Machine-learning estimates, not calculations

Ti2AlN (0001) [P63/mmc]/Ta2Ni (211) [I4/mcm] stack | ML-r2SCAN+rVV10 | interfacial work of separation 5 J/m^2
Sb (01-15) [R-3m]/KNdS2 (0001) [R-3m] stack | ML-r2SCAN+rVV10 (remark: this method failed a lab check: work of separation) | interfacial work of separation 0.3 J/m^2
TiRu (110) [Pm-3m]/Si2N2O (110) [Cmc21] stack | ML-r2SCAN+rVV10 (remark: this method failed a lab check: work of separation) | interfacial work of separation 2.8 J/m^2
Cu2ZnSiTe4 (110) [I-42m]/BiOF (001) [P4/nmm] stack | ML-r2SCAN+rVV10 | interfacial work of separation 0.3 J/m^2
NbSe2 (0001) [P63/mmc]/SrMg2Sb2 (10-11) [P-3m1] stack | ML-r2SCAN+rVV10 (remark: this method failed a lab check: work of separation) | interfacial work of separation 0.6 J/m^2
TiGe2 (010) [Fddd]/ScB2 (0001) [P6/mmm] stack | ML-r2SCAN+rVV10 | interfacial work of separation 3.3 J/m^2
BeSe (110) [F-43m]/C (110) [Fd-3m] stack | ML-r2SCAN+rVV10 | interfacial work of separation 1.2 J/m^2
AgBr (100) [Fm-3m]/SrZn2As2 (10-11) [P-3m1] stack | ML-r2SCAN+rVV10 | interfacial work of separation 0.8 J/m^2
Co (100) [Fm-3m]/Zn2V2O7 (021) [C2/m] stack | ML-r2SCAN+rVV10 (remark: this method failed a lab check: work of separation) | interfacial work of separation 1.3 J/m^2
HfTe2 (0001) [P-3m1]/Ta2C (0001) [P-3m1] stack | ML-r2SCAN+rVV10 | interfacial work of separation 1.4 J/m^2
Zr2Ni (110) [I4/mcm]/Co (100) [Fm-3m] stack | ML-r2SCAN+rVV10 | interfacial work of separation 4.3 J/m^2
P-62m TaN(10-10) on Fm-3m Ca(100) | ML-r2SCAN+rVV10 | interfacial work of separation 2.7 J/m^2
Ia-3 La2O3(110) on Fm-3m Li2S(110) | ML-r2SCAN+rVV10 | interfacial work of separation 1.1 J/m^2
Pm-3m Ba3SnO(110) on Pnma NaMgF3(001) | ML-r2SCAN+rVV10 (remark: this method failed a lab check: work of separation) | interfacial work of separation 0.5 J/m^2
NbP (103) [I41md]/AuZn (110) [Pm-3m] stack | ML-r2SCAN+rVV10 | interfacial work of separation 1.8 J/m^2
Au (110) [Fm-3m]/Nb3B4 (001) [Immm] stack | ML-r2SCAN+rVV10 | interfacial work of separation 3.5 J/m^2
VH2 (111) [Fm-3m]/HoAs (100) [Fm-3m] stack | ML-r2SCAN+rVV10 | interfacial work of separation 1.3 J/m^2
Fd-3m Bi2Ir2O7(100) on I4/m Nb5Te4(110) | ML-r2SCAN+rVV10 | interfacial work of separation 1.2 J/m^2
I41/amd YSi2(001) on Pm-3m RuAl(100) | ML-r2SCAN+rVV10 | interfacial work of separation 5.5 J/m^2
TiO2 (110) [P42/mnm]/KHgF3 (110) [Pm-3m] stack | ML-r2SCAN+rVV10 | interfacial work of separation 1.3 J/m^2
LaCd (100) [Pm-3m]/CaGeN2 (001) [I-42d] stack | ML-r2SCAN+rVV10 (remark: this method failed a lab check: work of separation) | interfacial work of separation 3.1 J/m^2
Mg (10-10) [P63/mmc]/AlN (0001)B [P63mc] stack | ML-r2SCAN+rVV10 (remark: this method failed a lab check: work of separation) | interfacial work of separation 2.2 J/m^2
MoC (11-20) [P-6m2]/LaGaO3 (001) [Pnma] stack | ML-r2SCAN+rVV10 (remark: this method failed a lab check: work of separation) | interfacial work of separation 1.6 J/m^2
P63/mmc Mo2GaC(0001) on P21/c Sr2B2O5(001) | ML-r2SCAN+rVV10 (remark: this method failed a lab check: work of separation) | interfacial work of separation 1.3 J/m^2